Estimated by a model fitted to DFT

At the surrogate HSE06 level, C substituting for P and substitutional Sb on the Ga site side by side in 3C-GaP shows a complex binding energy for total charge +1 of 1.07 eV. At the ML-HSE06 level, Br on C's site next to interstitial N in 4H-SiC [P63mc] shows a binding energy (positive if they attract) (Fermi level at the valence band's top) of -1.22 eV. According to estimated HSE06, a nearest-neighbor pair of a Zn_Al substitution and substitutional Sn on the Al sublattice in alpha-Al2O3 [R-3c] has a binding energy associated with Sn_Al(+1) + Zn_Al(+1) → Sn_Al–Zn_Al(+2) of -0.3 eV. According to ML-predicted HSE06, a complex of Cu on the In sublattice and one Ti atom in place of a host In atom at nearest-neighbour separation in zinc-blende InP [F-43m] has a binding energy with pair and constituents neutral of 1.19 eV. At the ML-predicted HSE06 level, N at an interstitial site as a nearest neighbour of Y on the Hf sublattice in HfO2 [Pca21] shows a reaction energy gain for Y_Hf(-1) + N_i(-1) → Y_Hf–N_i(-2) of 0 eV. According to ML-estimated HSE06, Fe occupying one Ga site and a single K interstitial side by side in β-Ga2O3 has a stabilization energy of the pair in Fe_Ga(0) + K_i(+1) → Fe_Ga–K_i(+1) of 0.1 eV. At the ML-estimated HSE06 level, phosphorus at a germanium site next to selenium on the germanium site in diamond-cubic Ge [Fd-3m] shows a binding energy for E_F pinned at mid-gap of -0.28 eV. At the surrogate HSE06 level, the Hf_Ga-H_i complex in zinc-blende GaSb shows a binding energy (positive if they attract) (Hf_Ga(+1) + H_i(+1) → Hf_Ga–H_i(+2)) of -0.08 eV.